| crystal | space group | theory | me* [m₀] |
|---|---|---|---|
| Na2Ge3Sb2PS12 | P63mc | ML-DFT (r2SCAN) | 2.09 |
| SrZnF4 | P63 | ML-r2SCAN+rVV10 | 0.57 |
| ScOI | Imma | ML-r2SCAN+rVV10 | 1.26 |
| C10H10Se2N2Si | P-1 | ML-r2SCAN+rVV10 | 4.2 |